These calculated values have been blurred a little, so none is exact

* elemental silicon (Si), nickel–arsenic complex (Ni_i–As_Si): approximate HSE06 hybrid DFT (remark: As_Si–Ni_i(0) is lower with its parts further apart) binding energy of the complex (energy cost of separating the pair) for As_Si^{+1} + Ni_i^{0} + e⁻ → (As_Si–Ni_i)^{0} -0.51 eV
* monoclinic HfO2 [P21/c], Al on Hf's site next to Al on Hf's site: approximate HSE06 hybrid DFT (remark: the host may rearrange around Al_Hf–Al_Hf(+2); a lower state of Al_Hf–Al_Hf(+2) may be missing; the host may rearrange around Al_Hf(+1)) binding energy of the complex (energy cost of separating the pair) for Fermi level at the host's own trapped hole's level 2.2 eV
* β-carborundum, nitrogen–nitrogen complex (N_C–N_C): approximate HSE06 hybrid DFT binding energy of the complex (energy cost of separating the pair) for neutral defects -0.65 eV
* ordered Hf0.5Zr0.5O2 [Pc], hydrogen–aluminum complex (H_i–Al_Hf), compositionally ordered alloy: approximate HSE06 hybrid DFT (remark: the host may rearrange around Al_Hf(+1)) binding energy of the complex (energy cost of separating the pair) for Fermi level at the host's own trapped hole's level 0.13 eV
* baddeleyite (zirconium(IV) oxide), calcium–calcium complex (Ca_Zr–Ca_Zr): approximate HSE06 hybrid DFT (remark: the host may rearrange around Ca_Zr–Ca_Zr(-2); the host may rearrange around Ca_Zr(0)) binding energy of the complex (energy cost of separating the pair) for Ca_Zr^{-2} + Ca_Zr^{0} → (Ca_Zr–Ca_Zr)^{-2} 0.93 eV